Task: estimate the ML-r2SCAN+rVV10 with HSE06 band edges result for the Fe (110)/ML Bi2Te3 contact (remark: this method failed a lab check).
Answer: Schottky barrier to the conduction band -0.71 eV